Output of a DFT surrogate for known or invented materials (not first-principles results)

compound  symmetry  functional  remark  result
Pt3Na2  No. 64  ML-DFT-r2SCAN  -  E_coh per atom 4.09 eV/atom
In5AgCa6  No. 10  ML-DFT-r2SCAN  -  figure of merit ρλ along the optimal transport axis 13.9 ×10⁻¹⁶ Ω m²
Ta2Pd3ZnO9  No. 8  ML-r2SCAN+U  -  T_Debye 360 K
Cu3NbSe3S  R3m  ML-DFT-r2SCAN  -  maximum longitudinal piezoelectric stress coefficient 0.16 C/m2
Ni3AlB2  C2/m  ML-DFT-r2SCAN  -  ε″ (interband, 5 eV) 9.9
CdNa2H4  No. 5  ML-DFT-r2SCAN  -  effective mass of the hole polaron 3.08 m_e
Ca2Ni  P-62m  ML-DFT-r2SCAN  -  633 nm reflectance 57.2 %
TaVRhPt  Pmmm  ML-DFT-r2SCAN  -  largest spin magnetic moment in an atom-centered sphere 1.43 Bohr magnetons
Zn3Ti4Sc8Ba3C6  No. 21  ML-DFT-r2SCAN  -  E_coh per atom 4.96 eV/atom
AuPd2La2  No. 43  ML-DFT-r2SCAN  -  daylight transmittance of a 10 nm film 34.6 %
Pb16Ti15GeO48  I4/mmm  ML-DFT-r2SCAN  -  predicted minimum direct band gap 2.19 eV
Fm-3m NiSi2(110) on Fm-3m NaCl(100)  -  ML-r2SCAN+rVV10 with HSE06 band edges  this method failed a lab check  Schottky barrier to the valence band 3.28 eV